ZnCu2SiMoSe5S2 (P-1, No. 2) by ML-HSE -> clamped-ion polarisability 41.8 Å³ per formula unit